A fitted model's guesses for possibly hypothetical materials (not first-principles results).

Within ML-r²SCAN+rVV10, BiNbO₃(O₂) (space group P2₁/c) is found to have a shear elastic modulus of 60 GPa.
SrAgAu₂Ga₂ (space group P-3m1) was studied in ML-r²SCAN, where its shear elastic modulus equals 29 GPa.
Ba₃Y₄O₉ (space group R-3m) was studied in ML-r²SCAN, where its shear elastic modulus equals 54 GPa.
Gd₂PdP₂ (space group P6₃/mmc) was studied in ML-r²SCAN, where its shear elastic modulus equals 50 GPa.
Rb3CoBi3Pb3F21 (space group Pm) was studied in ML-r²SCAN+U, where its shear elastic modulus equals 19 GPa.
C₈H₇CoN₃OS₂ (space group Pnma) was studied in ML-r²SCAN+rVV10, where its shear elastic modulus equals 7 GPa.
Within ML-r²SCAN, Y4Co2InGe4 (space group C2/m) is found to have a shear elastic modulus of 61 GPa.
Within ML-r²SCAN, Mo₇Pa₄GeF₄₄ (space group P1) is found to have a shear elastic modulus of 13 GPa.
Fr₂NaYbBr₂Cl₄ (space group Pmc2₁) was studied in ML-r²SCAN+rVV10, where its shear elastic modulus equals 10 GPa.
ErTiFe₉Ge (space group I4/mmm) was studied in ML-PBEsol, where its shear elastic modulus equals 73 GPa.
Within ML-r²SCAN, Zr₆CuSb₂ (space group P-62m) is found to have a shear elastic modulus of 65 GPa.
Within ML-r²SCAN, ScMgHf₁₄B₈N₈ (space group Pm) is found to have a shear elastic modulus of 172 GPa.
Within ML-r²SCAN, Sc2Fe5Co2Ni7 (space group Imma) is found to have a shear elastic modulus of 77 GPa.
BaCdThTe₄ (space group Ama2) was studied in ML-r²SCAN+rVV10, where its shear elastic modulus equals 16 GPa.
WMn₅Ga₆Si₆ (space group Pmm2) was studied in ML-r²SCAN, where its shear elastic modulus equals 111 GPa.
La2Mn (space group I4/mcm) was studied in ML-r²SCAN, where its shear elastic modulus equals 14 GPa.